Task: estimate the ML-r2SCAN+rVV10 with HSE06 band edges result for Ni(001) in contact with BaWO4(001).
Answer: electron barrier 1.96 eV